Machine-learning estimates (not simulated directly):

formula & space group & method & ΔE$_f$ [eV atom⁻¹] \\
\hline
Mg6NbGa12Cu2 & C2/m & ML-r2SCAN meta-GGA & -0.12 \\
Nd3ZnReN6 & R3c & ML-r2SCAN meta-GGA & -1.02 \\